Estimated by a model fitted to DFT

With estimated HSE06, we obtain for the N_O-Nb_Si complex in α-quartz SiO2 a binding energy of the complex formed via N_O(0) + Nb_Si(+1) → N_O–Nb_Si(+1) of 0.27 eV.